Machine-learning estimates, not calculations

- film of L12 ScRh3(110) on tetragonal PbTiO3(100): estimated r2SCAN+rVV10 (remark: this method failed a lab check: work of separation) interfacial work of separation 2.19 J m-2
- film of hexagonal Ru(10-11) on hexagonal LaGa2(10-11): estimated r2SCAN+rVV10 interfacial work of separation 3.31 J m-2
- film of hexagonal Hf5Si3(10-10) on hexagonal ScB2(10-11): estimated r2SCAN+rVV10 interfacial work of separation 3.82 J m-2
- Ti-ended 211 MAX-structured Ti2SC(0001)/Pd(111) interface: estimated r2SCAN+rVV10 (remark: this method has passed no lab check, and failed one on pairs that react) interfacial work of separation 5.46 J m-2